| Formula | Functional | Remark | Elastic modulus (E) [GPa] |
|---|---|---|---|
| Zr₀.₄₅Y₀.₃₂Hf₀.₂₃O₁.₀₈N₀.₅₁ glass | ML-r²SCAN+rVV10 | a learned potential made the glass | 135 |
| In₂O₃-Al₂O₃ glass (48 mol% Al₂O₃, balance In₂O₃) | ML-r²SCAN+rVV10 | a learned potential made the glass | 123 |
| SiO₂-Sc₂O₃ glass (molar ratio 73.4:26.6) | ML-r²SCAN+rVV10 | a learned potential made the glass | 84 |
| Ti₀.₅₂Y₀.₄₈O₁.₄₄N₀.₂₁ glass | ML-r²SCAN+rVV10 | a learned potential made the glass | 124 |
| B₀.₃₉C₀.₀₆N₀.₄₁H₀.₁₄ glass (2.497 g/cm3) | ML-r²SCAN+rVV10 | a learned potential made the glass | 276 |
| B₂O₃-SiO₂-Na₂O glass (molar ratio 35.9:47.3:16.8) | ML-r²SCAN+rVV10 | a learned potential made the glass | 39.2 |
| HfO₂-B₂O₃-SiO₂ glass (molar ratio 64.4:13:22.6) | ML-r²SCAN+rVV10 | a learned potential made the glass | 103 |
| Se₄₉Sb₃₆Te₁₅ glass | ML-r²SCAN+rVV10 | a learned potential made the glass | 19.8 |
| Al₅₂Ge₃₀Ga₁₈ glass | ML-r²SCAN+rVV10 | a learned potential made the glass | 81 |
| amorphous Te77Al18Ta5 oxide | ML-r²SCAN+rVV10 | a learned potential made the glass | 51.2 |
| HfO₂-B₂O₃-La₂O₃ glass (molar ratio 51.9:25.2:23) | ML-r²SCAN+rVV10 | a learned potential made the glass | 92 |
| amorphous Ge21S57Te22 | ML-r²SCAN+rVV10 | a learned potential made the glass | 15.0 |
| P₂O₅-Al₂O₃-ZnO glass (molar ratio 27.5:25.2:47.3) | ML-r²SCAN+rVV10 | a learned potential made the glass | 77 |
| Sb₅₀Se₄₆S₄ glass | ML-r²SCAN+rVV10 | a learned potential made the glass | 21.2 |
| amorphous Hf66Ge16Si13Mo5 oxide | ML-r²SCAN+rVV10 | a learned potential made the glass | 113 |
| Ge₄₀S₃₂Te₂₈ glass | ML-r²SCAN+rVV10 | a learned potential made the glass | 24.3 |
| Y₅₂In₄₈ glass | ML-r2SCAN meta-GGA | a learned potential made the glass; the modulus is about 15% above a fully relaxed glass's | 52.8 |
| Si₀.₇₂Al₀.₁₅Y₀.₁₃O₀.₇₆N₀.₇₃ glass | ML-r²SCAN+rVV10 | a learned potential made the glass | 155 |
| Si₀.₄₇B₀.₃₇Nb₀.₁₂Zn₀.₀₄O₁.₂N₀.₄₂ glass | ML-r²SCAN+rVV10 | a learned potential made the glass | 80 |
| amorphous Ga75Al15In10 oxynitride with 44% N | ML-r²SCAN+rVV10 | a learned potential made the glass | 137 |
| amorphous Si49B33Al18 oxynitride with 41% N | ML-r²SCAN+rVV10 | a learned potential made the glass | 119 |
| Ge₃₈Se₃₅Te₂₀S₇ glass | ML-r²SCAN+rVV10 | a learned potential made the glass | 21.5 |
| Ge₄₈Se₂₇As₂₅ glass | ML-r²SCAN+rVV10 | a learned potential made the glass | 41.5 |
| amorphous Ge23Se55As22 | ML-r²SCAN+rVV10 | a learned potential made the glass | 16.9 |